A fitted model's guesses (not first-principles results).

| compound | symmetry | case | method | ΔH_sol (elemental solute reference) [eV] |
|---|---|---|---|---|
| Sb | R-3m | dilute Sn solute | ML-r2SCAN+rVV10 | 0.05 |
| Bi | R-3m | dilute Ru solute | ML-r2SCAN+rVV10 | 2.42 |
| Mn | P63/mmc | dilute Sn solute | ML-r2SCAN | -0.08 |
| Ti | Pm-3n, No. 223 | dilute Sb solute | ML-r2SCAN | -1.75 |
| Al | - | dilute Au solute | ML-r2SCAN | -0.47 |
| Zr | P63/mmc | dilute Y solute | ML-r2SCAN | 0.35 |
| body-centered cubic Au | - | dilute Cu solute | ML-r2SCAN | 0.03 |
| Ir | P6₃/mmc, No. 194 | dilute As solute | ML-r2SCAN | 1.45 |
| La | P6₃/mmc, No. 194 | dilute Si solute | ML-r2SCAN | -1.04 |
| In | I4/mmm | dilute Hf solute | ML-r2SCAN | 0.12 |